compound & space group & theory & resistivity at 300 K [μΩ cm] \\
\hline
Ta3Nb2B6Au4 & P4/mmm & ML-r²SCAN & 25.1 \\
TaCa$_{2}$ & No. 63 & ML-PBEsol+SOC & 49 \\
Mn$_{4}$Zn$_{2}$O & No. 12 & ML-r²SCAN & 59 \\
La$_{2}$U$_{4}$PtN$_{9}$ & No. 164 & ML-r²SCAN & 137 \\
Y2NiPt & Pmn21 & ML-r²SCAN & 30.3 \\
Mg2InGa8 & P4/mmm & ML-r²SCAN & 15.8 \\
ScGe & No. 225 & ML-PBEsol+SOC & 27.7 \\
Ba$_{2}$SrSi$_{2}$Bi & No. 156 & ML-r²SCAN & 128 \\
AgHg$_{2}$ & No. 139 & ML-PBEsol+SOC & 11.3 \\
Hf$_{4}$C$_{5}$ & No. 87 & ML-GGA-PBEsol & 19.5 \\
WRh$_{3}$ & No. 187 & ML-GGA-PBEsol & 15.6 \\
Sc$_{9}$Al$_{6}$In$_{2}$Se$_{20}$ & No. 216 & ML-r²SCAN & 160 \\
TaNiAl & No. 38 & ML-GGA-PBEsol & 79 \\
Ge$_{3}$Mg$_{2}$Se$_{7}$ & No. 139 & ML-GGA-PBEsol & 53 \\
PrGaSb2 & C2221 & ML-r²SCAN & 39.5 \\
Ca$_{2}$Cu$_{2}$P$_{4}$Pd$_{11}$ & No. 112 & ML-r²SCAN & 40.5 \\
Fe$_{2}$SiC & No. 194 & ML-GGA-PBEsol & 43.2 \\
Ca$_{2}$PdGe$_{3}$ & No. 189 & ML-r²SCAN & 33.8 \\
KMnN$_{2}$ & No. 62 & ML-r²SCAN & 77 \\
Ca$_{2}$La$_{4}$Si$_{3}$P$_{3}$Pd$_{6}$ & No. 148 & ML-r²SCAN & 76 \\
CaLa$_{2}$Al & No. 123 & ML-r²SCAN & 83 \\
HfSiGa & No. 12 & ML-r²SCAN & 22.7 \\
ScPdGa2 & Pnma & ML-r²SCAN & 43.3 \\
La2Sc5Zn4P3Pt2Rh4 & P-4m2 & ML-GGA-PBEsol & 44.2 \\
InGaCu$_{2}$Ni & No. 12 & ML-r²SCAN & 8.5 \\
Nb$_{2}$RuB$_{2}$ & No. 118 & ML-GGA-PBEsol & 59 \\
Ti2RuSi2 & C2/m & ML-r²SCAN & 95 \\
TaV$_{7}$B$_{4}$ & No. 4 & ML-r²SCAN & 31.0 \\
CdBi5O8 & F-43m & ML-r²SCAN & 180 \\
Sr3Zn3Si & Fm-3m & ML-r²SCAN & 88 \\
Ti$_{2}$VMoB$_{8}$ & No. 160 & ML-r²SCAN & 11.6 \\
Ti$_{4}$V$_{2}$GeMo$_{5}$N$_{8}$ & No. 115 & ML-r²SCAN & 37.4 \\